Estimated by a model fitted to DFT

Calculations on the tetragonal NbPd<sub>3</sub>(112)/rhombohedral NaScO<sub>2</sub>(10-14) interface with ML-r²SCAN+rVV10 (remark: this method failed a lab check: work of separation) yield a work of separation of 1.14 J/m2.

Calculations on the cubic FeRh(111)/hexagonal ZrB<sub>2</sub>(0001) interface with ML-r²SCAN+rVV10 yield a work of separation of 4.67 J/m2.

Calculations on Pnma PtSi(011) on R-3m LiCoO2(10-14) with ML-r²SCAN+rVV10 (remark: this method failed a lab check: work of separation) yield a work of separation of 2.06 J/m2.

Calculations on Cmcm ScSi(111) on P42/mnm IrO2(100) with ML-r²SCAN+rVV10 yield a work of separation of 4.7 J/m2.

Calculations on the cubic La(100)/tetragonal PrOCl(001) interface with ML-r²SCAN+rVV10 (remark: this method failed a lab check: work of separation) yield a work of separation of 0.67 J/m2.

With ML-r²SCAN+rVV10, we obtain for the cubic ThTe(110)/hexagonal LiPd(10-10) interface a work of separation of 2.55 J/m2.

Calculations on the cubic Cu(100)/monoclinic SrAl<sub>4</sub>O<sub>7</sub>(100) interface with ML-r²SCAN+rVV10 (remark: this method failed a lab check: work of separation) yield a work of separation of 0.75 J/m2.

With ML-r²SCAN+rVV10, we obtain for the orthorhombic Co<sub>2</sub>Si(101)/tetragonal V<sub>3</sub>B<sub>2</sub>(201) interface a work of separation of 5.29 J/m2.

Calculations on the TiSi<sub>2</sub>(021) (Cmcm)/cubic ZnS(110) interface with ML-r²SCAN+rVV10 (remark: this method failed a lab check: work of separation) yield a work of separation of 0.87 J/m2.

Calculations on the rhombohedral CaSnO<sub>3</sub>(0001)/orthorhombic LaFeO<sub>3</sub>(110) interface with ML-r²SCAN+rVV10 yield a work of separation of 1.36 J/m2.

Calculations on the hexagonal Zr<sub>5</sub>Al<sub>3</sub>C(10-10)/tetragonal BaMoO<sub>4</sub>(001) interface with ML-r²SCAN+rVV10 (remark: this method failed a lab check: work of separation) yield a work of separation of 1.06 J/m2.

Calculations on Sr(111) on V-terminated VB<sub>2</sub>(0001) with ML-r²SCAN+rVV10 (remark: this method has passed no lab check, and failed one on pairs that react) yield a work of separation of 1.89 J/m2.

Calculations on Im-3m Fe(100) on Pa-3 PtAs2(100) with ML-r²SCAN+rVV10 (remark: this method failed a lab check: work of separation) yield a work of separation of 2.58 J/m2.

With ML-r²SCAN+rVV10, we obtain for Pd(001) on Cu<sub>2</sub>O(111) (remark: this method failed a lab check: a work of adhesion's change between two substrates) a work of separation of 2.25 J/m2.

Calculations on the orthorhombic SrNbO<sub>3</sub>(100)/rhombohedral Ba<sub>3</sub>As<sub>2</sub>O<sub>8</sub>(01-12) interface with ML-r²SCAN+rVV10 (remark: this method failed a lab check: work of separation) yield a work of separation of 1.23 J/m2.

Calculations on the PbTe(110) [Fm-3m]/Cu2ZnGeS4(110) [I-42m] interface with ML-r²SCAN+rVV10 yield a work of separation of 0.48 J/m2.

With ML-r²SCAN+rVV10, we obtain for the cubic CuAu<sub>3</sub>(110)/hexagonal ZrTe(10-10) interface a work of separation of 1.16 J/m2.

Calculations on Fm-3m Cu(100) on Pnma Ni3B(001) with ML-r²SCAN+rVV10 yield a work of separation of 3.99 J/m2.

Calculations on P6222 NbGe2(10-10) on Pm-3m BaSnO3(110) with ML-r²SCAN+rVV10 (remark: this method failed a lab check: work of separation) yield a work of separation of 2.24 J/m2.

With ML-r²SCAN+rVV10, we obtain for I4/mcm V5Si3(110) on I4/mcm Mo5Si3(100) a work of separation of 4.87 J/m2.

With ML-r²SCAN+rVV10, we obtain for the orthorhombic Cu<sub>2</sub>MgSiSe<sub>4</sub>(110)/monoclinic HgCdO<sub>2</sub>(100) interface a work of separation of 0.76 J/m2.

Calculations on F-43m InSb(111)A on P63/mmc Na3Sb(0001) with ML-r²SCAN+rVV10 yield a work of separation of 0.71 J/m2.

With ML-r²SCAN+rVV10, we obtain for the cubic KBr(110)/orthorhombic Ag<sub>2</sub>GeS<sub>3</sub>(100) interface a work of separation of 0.27 J/m2.

Calculations on CoAl(110) on ZrO2(001) (tetragonal zirconia structure) with ML-r²SCAN+rVV10 (remark: this method failed a lab check: a work of adhesion's change between two substrates) yield a work of separation of 1.35 J/m2.